Learned estimates of DFT results for real and hypothetical materials (not first-principles results):

MnCrF7 (space group C2221) by ML-r2SCAN+U+rVV10 -> CBM effective mass 4 m0
trigonal Cs2K4Na3Rh3Cl18 (space group No. 164) by ML-r2SCAN+rVV10 -> CBM effective mass 2.1 m0
triclinic C10H10S8 (space group No. 2) by ML-HSE06 with spin-orbit coupling where it matters, over all directions -> CBM effective mass 2.7 m0
monoclinic Ca2GeSn2O8 (space group No. 12) by ML-r2SCAN -> CBM effective mass 0.4 m0
Sc2Ge2O7 (space group Fd-3m) by ML-HSE06 with spin-orbit coupling where it matters, over all directions -> CBM effective mass 2.0 m0
monoclinic BiSb3(PO4)6 (space group No. 7) by ML-r2SCAN -> CBM effective mass 1.1 m0
monoclinic Sr3Cd3Ga3RhO12 (space group No. 14) by ML-r2SCAN -> CBM effective mass 0.4 m0
triclinic Ba10MgMn6O24F2 (space group No. 1) by ML-r2SCAN+U -> CBM effective mass 21 m0
K7O2ClBr2 (space group I4/mmm) by ML-r2SCAN+rVV10 -> CBM effective mass 0.5 m0
orthorhombic ordered Cs0.5Rb1.5Po (space group No. 26) by ML-r2SCAN+rVV10 -> CBM effective mass 0.23 m0
Cs5OCl2F (space group Cmc21) by ML-r2SCAN+rVV10 -> CBM effective mass 0.5 m0
monoclinic MgZnGeS4 (space group No. 7) by ML-r2SCAN+rVV10 -> CBM effective mass 0.7 m0